Rough figures, taken from calculations and perturbed at random

4H-SiC, Mg-on-Si substitution adjacent to Be at a site normally held by Si by approximate HSE06 => stabilization energy of the pair in Be_Si(-2) + Mg_Si(-1) → Be_Si–Mg_Si(-3) -0.63 eV
monoclinic ZrO2 (P21/c), complex of substitutional Ca on the Zr sublattice and substitutional N on the O sublattice by approximate HSE06 (remark: the host may rearrange around Ca_Zr–N_O(0); Ca_Zr–N_O(-1) has rearranged away from the named sites; the host may rearrange around Ca_Zr–N_O(-1)) => charge transition level (0/-1) below the conduction band minimum 3.01 eV
α-Al2O3, Zr substituting for Al paired with Si occupying one Al site at nearest-neighbour distance by approximate HSE06 (remark: some electrons of Si_Al–Zr_Al(-4) may be the host's own; some electrons of Si_Al(-3) may be the host's own) => binding energy (positive if they attract) (Fermi level at the conduction band's bottom) 2.03 eV
Ag (Fm-3m), N migration by the interstitial mechanism, fcc by approximate r2SCAN => migration barrier (in all three dimensions) 0.5 eV
monoclinic HfO2, C on O's site next to S on O's site by approximate HSE06 (remark: a level of C_O–S_O may be missing) => ε(+1/0) above the valence band maximum 3.14 eV
bulk hexagonal BN, 1NN complex of B on the N sublattice with Al on the B sublattice by approximate HSE06 => binding energy of the pair in charge state -2 0.53 eV
zinc-blende GaAs (F-43m), Se replacing an As atom beside a C atom occupying an As site by approximate HSE06 => binding energy for E_F pinned at mid-gap 0.84 eV
InGaZnO4 (P2/m), F interstitial directly beside the Sn-on-Ga substitution, an ordered alloy by approximate HSE06 (remark: F_i can rearrange into a lower defect) => binding energy for E_F pinned at the conduction band's bottom 0.99 eV
hexagonal GaN, complex of Be on the Ga site and an O_N substitution by approximate HSE06 => binding energy with the Fermi level at the valence band's top 0.7 eV
germanium, F_i defect next to a single P atom replacing Ge by approximate HSE06 => binding energy for E_F pinned at the conduction band's bottom 0.77 eV
zircon, ZrSiO4, O vacancy immediately neighbouring La on the Zr sublattice by approximate HSE06 => binding energy (positive if they attract) (La_Zr(-1) + v_O(-1) → La_Zr–v_O(-2)) 0.18 eV
silicon, one Co atom in an interstitial position adjacent to Ga occupying one Si site by approximate HSE06 => binding energy (positive if they attract) (Fermi level at the conduction band's bottom) 0.38 eV
fluorite CaF2, substitutional Na on the Ca site directly beside the Na-on-Ca substitution by approximate HSE06 => binding energy evaluated at the host's own trapped hole's level 0.2 eV
rock-salt MgO, vacant Mg site with a single Mg vacancy as its nearest neighbour by approximate HSE06 (remark: v_Mg–v_Mg(-4) may not be converged) => binding energy (positive if they attract) (v_Mg(-2) + v_Mg(-2) → v_Mg–v_Mg(-4)) -1.83 eV
HfSiO4 (I41/amd), substitutional phosphorus on the silicon sublattice beside phosphorus on the silicon site by approximate HSE06 => distance of the 0/-2 level below the conduction band 1.35 eV
HfZrO4 (Pc), single N atom replacing O and W on the Hf sublattice side by side, an ordered alloy by approximate HSE06 (remark: a level of N_O–W_Hf may be missing) => pair binding energy (N_O(-1) + W_Hf(+1) → N_O–W_Hf(0)) 0.95 eV